Estimates for ideal, clean interfaces

[ML-r2SCAN+rVV10] R-3c Al2O3(01-12) on R-3c Ga2O3(01-12): work of separation W_sep = 3.8 J/m2
[ML-r2SCAN+rVV10] trigonal Sb2Te(0001) grown on tetragonal YSi2(103): work of separation W_sep = 0.6 J/m2
[ML-r2SCAN+rVV10] cubic Nb3Pt(110) grown on rhombohedral Sb2TeSe2(0001) (remark: this method failed a lab check: work of separation): work of separation W_sep = 2.7 J/m2
[ML-r2SCAN+rVV10] Re(0001) bonded to Ca-terminated CaZrO3(010) (orthorhombic perovskite structure) (remark: this method failed a lab check: a work of adhesion's change between two substrates): work of separation W_sep = 1.1 J/m2
[ML-r2SCAN+rVV10] P42/mnm ZnF2(101) on Pnma Cs2S(101): work of separation W_sep = 0.5 J/m2
[ML-r2SCAN+rVV10] orthorhombic Cu2SnTe3(121) grown on orthorhombic BaGeO3(001) (remark: this method failed a lab check: work of separation): work of separation W_sep = 0.6 J/m2
[ML-r2SCAN+rVV10] Hf(0001) bonded to SiO2(001) (α-cristobalite structure) (remark: this method failed a lab check: a work of adhesion's change between two substrates): work of separation W_sep = 3.1 J/m2
[ML-r2SCAN+rVV10] cubic Y2C3(100) grown on cubic TmTl(100): work of separation W_sep = 2.7 J/m2
[ML-r2SCAN+rVV10] monoclinic MoTe2(001) grown on cubic CuBr(110) (remark: this method failed a lab check: work of separation): work of separation W_sep = 0.2 J/m2
[ML-r2SCAN+rVV10] cubic BAs(111)B grown on trigonal Nd2O3(0001): work of separation W_sep = 1.3 J/m2
[ML-r2SCAN+rVV10] hexagonal WN(0001) grown on hexagonal Zn(0001): work of separation W_sep = 3.6 J/m2
[ML-r2SCAN+rVV10] monoclinic NbSe3(001) grown on rhombohedral Ni3Se2(11-20): work of separation W_sep = 1.8 J/m2